Machine-learning estimates for possibly hypothetical materials (not calculations).

With ML-r2SCAN with HSE06 band edges, we obtain for N on O's site in KNa2AlO3 [Pmmn] (remark: further charges may be stable) a transition level above valence band (0/-1) of 3.1 eV.
With ML-DFT-HSE06, we obtain for an Al atom occupying a Ge lattice site (AlGe) in orthorhombic germanium monosulfide [Pnma] (remark: further charges may be stable) a transition level above valence band (0/-1) of 1.0 eV.
Calculations on Sn on Li's site in LiNbRhTl [F-43m] with ML-DFT-HSE06 (remark: further charges may be stable) yield a transition level above valence band (0/-1) of 1.0 eV.
Calculations on a K atom occupying a Ba lattice site (KBa) in barite (barium sulfate) with ML-r2SCAN with HSE06 band edges (remark: further charges may be stable) yield a transition level above valence band (0/-1) of 1.5 eV.
With ML-r2SCAN with HSE06 band edges, we obtain for a Cl atom occupying an O lattice site (ClO) in monoclinic strontium selenite [P2_1/m] (remark: further charges may be stable) a transition level above valence band (0/-1) of 3.1 eV.
With ML-r2SCAN with HSE06 band edges, we obtain for a vacant Cs site (VCs) in orthorhombic NiCsP3O9 [Pnma] (remark: further charges may be stable) a transition level above valence band (0/-1) of 1.7 eV.
Calculations on a Bi atom occupying an In lattice site (BiIn) in hexagonal InScS2 [P6_3/mmc] with ML-DFT-HSE06 (remark: further charges may be stable) yield a transition level above valence band (0/-1) of 0.6 eV.
Calculations on a vacant Y site (VY) in monoclinic InYS3 [P2_1/m] with ML-DD-RSH-CAM (remark: further charges may be stable) yield a transition level above valence band (0/-1) of 1.5 eV.